Values estimated by a neural network for known or invented materials

## PaZr14B9 in C2/m, neutral B vacancy (V(B)), B-rich
ML-r²SCAN results
E_form: 2.37 eV

## In0.25Ga0.75As0.75Sb0.25/In0.75Ga0.25As on ZnSe(001)
ML-HSE06 + SOC results
remark: this method failed a lab check
conduction band offset ΔE_c (positive if lower in In0.25Ga0.75As0.75Sb0.25): -0.38 eV

## bilayer PdSeO3
ML-r²SCAN+rVV10 results
remark: this method failed a lab check
reversible work of separation per unit interface area: 0.408 J/m2

## ZrBaF6 in Cmme, F self-interstitial (F(i))
ML-r²SCAN with HSE06 band edges results
remark: further charges may be stable
(+/0) level relative to the valence band maximum: 1.15 eV

## GaZnAsTe in Pmn21
ML-r²SCAN results
compression modulus: 59 GPa

## bilayer CrSe2
ML-r²SCAN+rVV10 results
remark: this method failed a lab check
reversible work of separation per unit interface area: 0.441 J/m2

## LiNa2I3Se12 in R-3m
ML-HSE results
estimated bandgap: 1.55 eV

## GaAs in P63mc, H at an interstitial site (H(i))
an ML model of the study of a defect (r²SCAN, against HSE06's band edges) results
remark: further charges may be stable
formation energy of the defect with the Fermi level at mid-gap, under growth conditions that favour it: 2.23 eV

## ordered LaScBi2Te0.75Se5.25 in I4/mcm
ML-r²SCAN+rVV10 results
rigidity modulus: 26.1 GPa

## HfPdF8 in C2/m
ML-r²SCAN and HSE06 results
ε_∞: 2.76

## RbAgO (110) deposited on SnNb2O6 (100)
ML-r²SCAN+rVV10 with HSE06 band edges results
valence band offset ΔE_v (positive if lower in SnNb2O6): -0.24 eV

## Ba3PbBr8 in I4/mmm, O on Br's site
ML-r²SCAN+rVV10 with HSE06 band edges results
remark: further charges may be stable
(+/0) level relative to the valence band maximum: 1.09 eV

## WNa3RbO5 in C2/m
ML-r²SCAN results
compression modulus: 49.1 GPa

## ordered CaTe0.25S0.75 in Pm-3m, Ca vacancy (V(Ca)), in the growth that favours it most
ML-r²SCAN with HSE06 band edges results
remark: further charges may be stable
formation energy ΔE_f with the Fermi level at the center of the bandgap: 0.86 eV

## Co48Fe29Zr12Ta11 metallic glass (at.%)
ML-r²SCAN results
remark: a learned potential made the glass
dens.: 9.43 g cm⁻³

## stack of two Cu2Br(OH)3 monolayers
ML-r²SCAN+rVV10 results
remark: this method failed a lab check
reversible work of separation per unit interface area: 0.668 J/m2

## TiO2 (112) (I41/amd) deposited on Ba2ZnAs2 (010)
ML-r²SCAN+rVV10 with HSE06 band edges results
valence band offset ΔE_v (positive if lower in Ba2ZnAs2): -3.44 eV

## ordered Cd0.25Zn0.75Te in P-43m, Li replacing Zn (Li(Zn))
ML-HSE results
remark: further charges may be stable
(0/−) level relative to the valence band maximum: 0.06 eV

## InK3Br6 in P21/c
ML-r²SCAN results
electronic dielectric permittivity ε_el (r2SCAN meta-GGA): 2.91

## Th3Ta10MoN17 in P-4m2
ML-r²SCAN results
formation enthalpy: -1.38 eV atom⁻¹

## ZrSi3O8 (112) surface in C222
ML-r²SCAN results
surface energy: 1.32 J/m2

## amorphous Si61Al31B8 oxide
ML-r²SCAN+rVV10 results
remark: a learned potential made the glass
dens.: 2.34 g cm⁻³

## BeSbO (210) surface in P213
ML-r²SCAN results
E_vac − E_F: 4.50 eV

## Zn3MnB8F32 in C2/m
ML-r²SCAN+rVV10 results
formation enthalpy: -2.99 eV atom⁻¹